Estimates from a network trained on simulations for materials that may not exist (not calculations):

ML-r2SCAN meta-GGA predicts that Co dissolved in Pd at 900 K has a grain boundary segregation free energy of -0.2 eV. ML-r2SCAN meta-GGA predicts that Ca dissolved in Mo at 750 K has a grain boundary segregation free energy of -1.4 eV. ML-r2SCAN meta-GGA gives Tl dissolved in Mo at 600 K a grain boundary segregation free energy of -1.4 eV. ML-r2SCAN meta-GGA predicts that Y in Al at 750 K has a grain boundary segregation free energy of -0.9 eV. ML-r2SCAN meta-GGA gives Zn dissolved in Al at 400 K a grain boundary segregation free energy of -0.2 eV. ML-r2SCAN meta-GGA gives Pd dissolved in Ti at 550 K a grain boundary segregation free energy of -0.3 eV. ML-r2SCAN meta-GGA gives Sb in Ir at 500 K a grain boundary segregation free energy of -1.1 eV. ML-r2SCAN meta-GGA gives Se dissolved in Au at 550 K a grain boundary segregation free energy of -0.5 eV. ML-r2SCAN meta-GGA gives Tc dissolved in Ag at 700 K a grain boundary segregation free energy of 0.0 eV. ML-r2SCAN meta-GGA predicts that B dissolved in Ni at 700 K has a grain boundary segregation free energy of -1.6 eV. ML-r2SCAN meta-GGA predicts that Hf dissolved in W at 600 K has a grain boundary segregation free energy of -0.7 eV. ML-r2SCAN meta-GGA gives C dissolved in Mo at 750 K a grain boundary segregation free energy of -2.2 eV. ML-r2SCAN meta-GGA gives Te dissolved in Cu at 800 K a grain boundary segregation free energy of -0.9 eV. ML-r2SCAN meta-GGA predicts that Te dissolved in Ti at 400 K has a grain boundary segregation free energy of -0.5 eV. ML-r2SCAN meta-GGA gives C dissolved in Ni at 800 K a grain boundary segregation free energy of -0.8 eV. ML-r2SCAN meta-GGA predicts that F dissolved in Al at 750 K has a grain boundary segregation free energy of -0.7 eV.